Properties predicted by machine learning:

We ran an ML model of a dielectric-dependent hybrid + SOC on KNbO₃/La₀.₅Bi₀.₅GaO₃, strained to PrScO₃ (001) (remark: this method failed a lab check) and found that its band offset VBM(KNbO₃) − VBM(La₀.₅Bi₀.₅GaO₃) is -0.39 eV.
We ran an ML model of a dielectric-dependent hybrid + SOC on AgTaO₃/Ba₀.₅Sr₀.₅TiO₃, strained to CaTiO₃ (001) (remark: this method failed a lab check) and found that its band offset VBM(AgTaO₃) − VBM(Ba₀.₅Sr₀.₅TiO₃) is 0.50 eV.
When AgNbO3/KTa0.25Nb0.75O3 on KTa0.25Nb0.75O3(001) is calculated with an ML model of a dielectric-dependent hybrid + SOC (remark: this method failed a lab check), the band offset VBM(AgNbO₃) − VBM(KTa₀.₂₅Nb₀.₇₅O₃) is 0.70 eV.
When β-Al₁.₂₅In₀.₅Ga₀.₂₅O₃/β-In₀.₅Ga₁.₅O₃, strained to β-Al₁.₂₅Ga₀.₇₅O₃ (010) is calculated with an ML model of a dielectric-dependent hybrid + SOC (remark: this method failed a lab check), the band offset VBM(β-Al₁.₂₅In₀.₅Ga₀.₂₅O₃) − VBM(β-In₀.₅Ga₁.₅O₃) is -0.18 eV.
We ran an ML model of a dielectric-dependent hybrid + SOC on CaSn0.25Ti0.75O3/Sr0.5Pb0.5Hf0.25Ti0.75O3 on SrSnO3(001) (remark: this method failed a lab check) and found that its band offset VBM(CaSn₀.₂₅Ti₀.₇₅O₃) − VBM(Sr₀.₅Pb₀.₅Hf₀.₂₅Ti₀.₇₅O₃) is -1.07 eV.
We ran an ML model of a dielectric-dependent hybrid + SOC on Sr₀.₅Pb₀.₅HfO₃/Sr₀.₅Pb₀.₅SnO₃, strained to BaZr₀.₇₅Sn₀.₂₅O₃ (001) (remark: this method failed a lab check) and found that its band offset VBM(Sr₀.₅Pb₀.₅HfO₃) − VBM(Sr₀.₅Pb₀.₅SnO₃) is 0.36 eV.
We ran an ML model of a dielectric-dependent hybrid + SOC on NaTaO3/Sr0.5Ca0.5TiO3 on SrTiO3(001) (remark: this method failed a lab check) and found that its band offset VBM(NaTaO₃) − VBM(Sr₀.₅Ca₀.₅TiO₃) is -0.51 eV.
We ran an ML model of a dielectric-dependent hybrid + SOC on Sr₀.₅Pb₀.₅SnO₃/Ca₀.₅Pb₀.₅HfO₃, strained to PbHf₀.₇₅Ti₀.₂₅O₃ (001) (remark: this method failed a lab check) and found that its band offset VBM(Sr₀.₅Pb₀.₅SnO₃) − VBM(Ca₀.₅Pb₀.₅HfO₃) is -0.60 eV.
When β-In₀.₂₅Ga₁.₇₅O₃/β-Al₀.₇₅In₀.₅Ga₀.₇₅O₃, strained to β-Al₀.₇₅Ga₁.₂₅O₃ (2̄01) is calculated with an ML model of a dielectric-dependent hybrid + SOC (remark: this method failed a lab check), the band offset VBM(β-In₀.₂₅Ga₁.₇₅O₃) − VBM(β-Al₀.₇₅In₀.₅Ga₀.₇₅O₃) is -0.16 eV.
When β-Ga₂O₃/β-Al₁.₅Ga₀.₅O₃, strained to β-Al₁.₂₅In₀.₂₅Ga₀.₅O₃ (001) is calculated with an ML model of a dielectric-dependent hybrid + SOC (remark: this method failed a lab check), the band offset VBM(β-Ga₂O₃) − VBM(β-Al₁.₅Ga₀.₅O₃) is 0.28 eV.
We ran an ML model of a dielectric-dependent hybrid + SOC on KNbO₃/SrZr₀.₂₅Sn₀.₇₅O₃, strained to NdScO₃ (001) (remark: this method failed a lab check) and found that its band offset VBM(KNbO₃) − VBM(SrZr₀.₂₅Sn₀.₇₅O₃) is 0.73 eV.
When La₀.₅Y₀.₅AlO₃/Ca₀.₅Pb₀.₅SnO₃, strained to NdScO₃ (001) is calculated with an ML model of a dielectric-dependent hybrid + SOC (remark: this method failed a lab check), the band offset VBM(La₀.₅Y₀.₅AlO₃) − VBM(Ca₀.₅Pb₀.₅SnO₃) is -0.73 eV.